Estimates, from a fitted model

For each compound: ML-estimated energy gap [electronvolts]; ML-estimated volume per atom [Å³ per atom]; ML-estimated Debye temperature [K]; ML-estimated highest Raman-active frequency [cm⁻¹]; ML-estimated bulk modulus B [GPa]
Pb1.7Sr0.3O3, 1.91 15.11 269 585 100
CrLi5S4 (P2_1/m), 2.20 16.28 427 463 42.6
Cu3NaHg2S5 (C2/m), 1.10 19.89 205 383 51
Al2Ba3P4, 1.78 27.8 278 419 46.0
Cu0.675Ga0.62Ge0.365Se0.8S1.2, 1.92 20.8 294 387 65
FeOP (P2_1/c), 0.52 10.88 775 653 179
Mn0.03TePb0.97, 0.34 32.9 167 36.1 40.8
Lu2BaO4, 4.98 15.05 359 612 125